Crystal; Space group; System; Functional; Remark; Result
Al₂P₄Zn₃; C2/c; aluminum on the zinc site, in the growth that favours it most; ML-r²SCAN with HSE06 band edges; further charges may be stable; formation energy with Fermi level at valence band top (charge -1) 3.28 eV
Ga₄MgTi₅; P4/mmm; -; ML-r2SCAN; -; elastic constant (C13) 81 GPa